At the ML-r²SCAN level, Ca3Ti8Mn2Al10Ga4 (space group P1) shows a formation energy from the elements of -0.39 eV/atom.

According to ML-r²SCAN+rVV10, Ta21SnGe14BiAs30 (space group P3m1) has a formation energy from the elements of -0.37 eV/atom.

According to ML-r²SCAN+rVV10 with HSE06 band edges, a CuPd(110) coating on Al2O3(0001) (corundum structure) has an electron barrier height of 5.45 eV.

According to ML-r²SCAN, CrCoAs (space group Pnma) has a Drude plasma energy ħΩ_p of 1.56 eV.

At the ML-r²SCANh level, Mg2CdSe3 (space group Cmc21) (remark: without LO-TO splitting) shows a top zone-centre optical mode of 295 cm-1.

According to ML-r²SCAN+rVV10, Ca4Se3F2 (space group R-3m) has a K0 of 58 GPa.

According to ML-r²SCAN, Li3Rh2Zn4 (space group P-3m1) has an estimated VBM–CBM gap of 0.00 eV.

According to ML-r²SCAN with HSE06's shift, amorphous 85.2Bi2O3-14.8ZrO2 (mol%) (remark: a learned potential made the glass; this method failed a lab check) has an estimated Tauc-plot optical bandgap of 3.00 eV.

At the ML-r²SCAN level, the (100) surface of Sc5S4Se (space group C2/m) shows a work function φ of 2.80 eV.

According to ML-r²SCAN, a (10-11)-oriented surface of ZrV2Si2Tc2B3Mo6 (space group P3m1) has a surface energy per unit area of 2.90 J m⁻².

At the ML-HSE level, GdSc3O6 (space group P21/m) shows a static relative permittivity of 20.5.

At the ML-r²SCAN level, C2H6K3O8P (space group P-1) shows a mean κ_lat at room temperature with no phonon–isotope scattering (r2SCAN phonon BTE) of 0.88 W m⁻¹ K⁻¹.